Estimated by a model fitted to DFT

Crystal  Theory  Remark  Work of separation [J m-2]
cubic SrPd$_{2}$ (100) grown on tetragonal hafnium dihydride (101)  ML-estimated r²SCAN+rVV10  -  2.3
cubic K$_{2}$Pt (110) grown on monoclinic bismuth dioxide (100)  ML-estimated r²SCAN+rVV10  -  1.4
tungsten (111) (Im$\bar{3}$m) grown on cubic Cu$_{3}$Au (111)  ML-estimated r²SCAN+rVV10  -  3.6
tetragonal Ba$_{4}$As$_{2}$O (001) grown on cubic gadolinium titanate (100)  ML-estimated r²SCAN+rVV10  -  1.2
I4/mcm CuAl2(211) on Cmcm ScGe(010)  ML-estimated r²SCAN+rVV10  -  2.2
hexagonal Ti$_{2}$GaN (0001) grown on cubic LaZn (110)  ML-estimated r²SCAN+rVV10  -  2.9
beryllium (0001) bonded to C54-type titanium disilicide (001)  ML-estimated r²SCAN+rVV10  this method has passed no lab check, and failed one on pairs that react  2.7
Pm-3m LaSn3(110) on Pm-3m CoAl(110)  ML-estimated r²SCAN+rVV10  -  2.3